Approximate values: calculated results with some random noise added.

This section concerns a lithium substitutional on zinc next to a zinc vacancy (LiZn–VZn) in wurtzite zinc oxide (remark: Li_Zn–v_Zn(+1) can rearrange into a lower defect; a level of Li_Zn(0) may be missing; Li_Zn probably holds its hole too weakly here), whose Eb for Li_Zn[0] + V_Zn[+] ⇌ (Li_Zn-V_Zn)[+] (energy released on pairing) in approximate PBE0 is about 0.55 eV.
In the case of a gallium substitutional on aluminum next to a magnesium substitutional on aluminum (GaAl–MgAl) in wurtzite aluminum nitride (#186), the Eb for Ga_Al[0] + Mg_Al[-] ⇌ (Ga_Al-Mg_Al)[-] (energy released on pairing) from approximate HSE is about 0.04 eV.
Within approximate HSE, the Eb for Fermi energy at mid-gap (energy released on pairing) for a boron substitutional on gallium next to a boron substitutional on gallium (BGa–BGa) in wurtzite gallium nitride (#186) comes to 0.0 eV.
Result for Mg on Zn's site next to interstitial H in InGaZnO4 (P2/m, an ordered alloy), approximate HSE level, Eb for Fermi energy at the conduction band edge (energy released on pairing): about -0.49 eV.
The value we adopt for the approximate HSE Eb for N_Ge[+] + Sn_Ge[0] ⇌ (N_Ge-Sn_Ge)[+] (energy released on pairing) of nitrogen on a lattice site next to tin on a lattice site (NGe–SnGe) in germanium-I is 0.40 eV.
Our approximate PBE0 estimate of the Eb for Zn_Ga[-] + V_In[3-] ⇌ (Zn_Ga-V_In)[4-] (energy released on pairing) for a zinc-on-gallium antisite next to an indium vacancy (ZnGa–VIn) in InGaZnO4 (IGZO) (#10, ordered alloy structure) (remark: Zn_Ga–v_In(-4) can rearrange into a lower defect; Zn_Ga–v_In(-4) may not be converged; Zn_Ga–v_In can rearrange into a lower defect) is -1.3 eV.
Modelling a rhenium substitutional on tungsten next to an interstitial hydrogen atom (Re_W–H_i) in 2H-tungsten diselenide (#194) (remark: the donor level of Re_W is probably too deep) with approximate r²SCAN, one finds that the Eb for Re_W[+] + H_i[+] ⇌ (Re_W-H_i)[2+] (energy released on pairing) is about -0.5 eV.
Within the approximate HSE approximation, the Eb for Fermi energy at the conduction band edge (energy released on pairing) for boron on a lattice site next to silicon on a lattice site (BC–SiC) in C (carbon) (#227) takes the value -1.52 eV.
The approximate HSE Eb for Fermi level at the host's own trapped hole's level (energy released on pairing) for Ca on Hf's site next to Zr on Hf's site in monoclinic HfO2 (P21/c) (remark: the host may rearrange around Ca_Hf–Zr_Hf(0); the host may rearrange around Ca_Hf(0)) is about -0.15 eV.
